These calculated values have been blurred a little, so none is exact

Formula & System & Theory & Remark & Binding energy (positive if they attract) (N_O(-1) + S_O(0) → N_O–S_O(-1)) [eV] \\
\hline
m-HfO$_{2}$ & S$_\text{O}$–N$_\text{O}$ & approximate DFT-HSE06 & a level of N_O–S_O may be missing & 0.16 \\